Estimated by a model fitted to DFT

Q: What does surrogate HSE06 give for the 1NN complex of the Mg-on-W substitution with one Al atom in place of a host W atom in bulk 2H-WS2?
A: The pair binding energy at total charge -3 is 0.09 eV.

Q: What does estimated HSE06 give for migration of interstitial gold in LiTaO3 (R3c) (rhombohedral, charge +2)?
A: The rate-limiting migration barrier is 1.51 eV.

Task: estimate the surrogate HSE06 result for a nearest-neighbor pair of a H_i interstitial and beryllium in place of one germanium atom in quartz-type GeO2 (remark: shallow levels aren't counted).
Answer: +1/0 level relative to the VBM 1.48 eV

Task: estimate the ML-predicted HSE06 result for interstitial Si atoms in charge state +2 in HfO2 (P21/c) (monoclinic).
Answer: migration barrier 2.79 eV